Calculated results with some random noise added

formula  space group  system  method  remark  result
SnO2  P42/mnm  diffusing C interstitials [+4], rutile  approximate r2SCAN  -  migration energy (along [0 0 1]) 0.98 eV
Y3Al5O12  -  K atom at an interstitial site [+1], garnet  approximate HSE06  1 of the search's elastic bands or relaxations gave no result, which could hide a lower path  rate-limiting migration barrier (in all three dimensions) 1.13 eV